A fitted model's guesses for possibly hypothetical materials (not simulated directly).

| Compound | Space group | Functional | Remark | Result |
|---|---|---|---|---|
| ZnO/In0.1875Ga0.8125N heterojunction, pseudomorphic on ZnO(0001) | - | ML-HSE06+SOC | this method failed a lab check | VBO (ZnO − In0.1875Ga0.8125N) -0.12 eV |
| a-Hf0.64Te0.24W0.12O2.12 | - | ML-r2SCAN+rVV10 | a learned potential made the glass | density ρ 7.68 g/cc |
| Al2O3 covered by crystalline PtTa | - | ML-r2SCAN | a learned potential made the glass | unrelaxed work of separation 3.06 J/m2 |
| MnPt2Al4 | Immm | ML-r2SCAN | - | G-modulus 67 GPa |